Estimates, from a fitted model

# ML-estimated formation enthalpy [eV/atom]; ML-estimated thermal conductivity [W/(m K)]
I$_{4}$S: 0.08 0.85
Cu$_{6}$O$_{11}$PdS$_{3}$: -1.00 1.88
Co$_{8}$Fe: -0.03 108
BaSrAg$_{2}$Se$_{1.9}$S$_{0.1}$F$_{2}$: -2.19 0.96
CeCsF$_{4}$: -3.94 1.49
Na$_{4}$O$_{5}$Re: -1.90 2.78
CrEuP$_{3}$: -0.81 3.52
NaGaBr4: -1.33 0.70
Tb2W2O7: -2.91 3.81
KB$_{4.2525}$Au$_{1.4175}$: -0.13 19.4
C$_{3}$O$_{18}$Si$_{3}$Y$_{4}$: -2.99 3.58
Cl$_{6}$NaNdRb$_{2}$: -2.43 0.81
Ca$_{2}$Cl$_{6}$Eu: -2.74 1.38
SrCe$_{0.97}$Y$_{0.03}$O$_{2.975}$: -3.53 3.37
BaMg$_{3}$: -0.08 15.2
ZnPH3O5: -1.77 1.66